According to ML-r2SCAN+rVV10, monolayer ZrS2/Ni(100) has an unrelaxed work of adhesion of 2.08 J m⁻². At the ML-r2SCAN+rVV10 level, monolayer WSi2N4/NiSi2(111) shows an unrelaxed work of adhesion of 0.32 J m⁻². At the ML-r2SCAN+rVV10 level, monolayer MoSSe (S side down)/Td-WTe2 shows an unrelaxed work of adhesion of 0.28 J m⁻². According to ML-r2SCAN+rVV10, monolayer MoSSe (Se side down) on TaN(110) has an unrelaxed work of adhesion of 1.36 J m⁻². At the ML-r2SCAN+rVV10 level, monolayer ZrNCl on Ta2Se shows an unrelaxed work of adhesion of 0.31 J m⁻². At the ML-r2SCAN+rVV10 level, monolayer PtSe2 on Ni(110) shows an unrelaxed work of adhesion of 1.88 J m⁻². According to ML-r2SCAN+rVV10, monolayer phosphorene/Ca2N has an unrelaxed work of adhesion of 1.83 J m⁻². At the ML-r2SCAN+rVV10 level, monolayer SnO/RuO2(110) shows an unrelaxed work of adhesion of 1.58 J m⁻².